Approximate values: calculated results with some random noise added.

At the approximate HSE level, the energy relative to the main interface site (as an interstitial, in the interior of Ge) for interfacial Li_i in Si0.5Ge0.5/Ge(001) (2D concentration of 1.55×10¹⁴ atoms per cm²) (remark: the alloy is an ordered stand-in) is about 0.03 eV.
Approximate r²SCAN | the Si/Si0.75Ge0.25(001) heterojunction with Cl incorporated interstitially at the interface (2D concentration of 1.66×10¹⁴ atoms per cm²) (remark: the alloy is an ordered stand-in) | energy relative to the main interface site (as an interstitial, in the interior of Si) | 0.0 eV
According to approximate HSE, the energy relative to the main interface site (in place of As, in the interior of In0.5Al0.5As) for N incorporated on As or P sites at the In0.5Al0.5As/InP(001) heterojunction interface (2D concentration of 1.43×10¹⁴ atoms per cm²) equals -0.26 eV.
For reference, the approximate r²SCAN energy relative to the main interface site (in place of Si, in the interior of Si) for Se in place of Ge or Si at the interface of Si0.75Ge0.25 on Si(001) (1.69×10¹⁴ per cm²) (remark: the alloy is an ordered stand-in) is 0.05 eV.
Approximate HSE energy relative to the main interface site (in place of Si, in the interior of Si) for nitrogen substituted for germanium or silicon at the interface of Si0.5Ge0.5 grown on Si(001) (2D concentration of 1.69×10¹⁴ atoms per cm²) (remark: another sort of site lies lower; the alloy is an ordered stand-in): about 0.2 eV.
For zinc occupying Ge or Si lattice sites at the interface of germanium on (001)-oriented silicon (2D concentration of 1.69×10¹⁴ atoms per cm²), the energy relative to the main interface site (in place of Si, in the second atomic layer of Si) at the approximate r²SCAN level of theory is 0.63 eV.
